Estimates from a network trained on simulations

With ML-r2SCAN, we obtain for a dilute Sb impurity in aluminum in P6₃/mmc, no. 194 an E_sol relative to the pure solute element of 1.34 eV. With ML-r2SCAN, we obtain for amorphous Ti75Nb25 oxide (remark: a learned potential made the glass) a total dielectric constant (electronic + ionic) of 30.6. Calculations on MgZrRuRh in P4mm, no. 99 with ML-r2SCAN yield a free-carrier plasma frequency of 4.95 eV. With ML-r2SCAN, we obtain for Si-Y-O-N glass (cation ratio Si:Y = 60:40, N/(N+O) = 0.13) (remark: a learned potential made the glass) a predicted bandgap with tail states of 3.96 eV.